Estimates for ideal, clean interfaces

P63/mmc Ru(0001) on Pbca ZnAs(001)
functional: surrogate r2SCAN+rVV10
remark: this method failed a lab check: work of separation
work of separation: 2.8 J/m²

I4/mmm Y2BiO2(101) on F-43m AlAs(110)
functional: surrogate r2SCAN+rVV10
remark: this method failed a lab check: work of separation
work of separation: 1.1 J/m²